Machine-learning estimates, not calculations

ML-estimated r2SCAN+rVV10 predicts that Fm-3m iridium(110)/R-3m KPrO<sub>2</sub>(10-14) (remark: this method failed a lab check: work of separation) has a work of separation of 1.47 J/m².